Crystal & Space group & Case & Functional & Surface formation energy [J m-2] \\
\hline
Y$_4$BaO$_5$ & I4/mmm & (112) face & ML-DFT-r2SCAN & 0.8 \\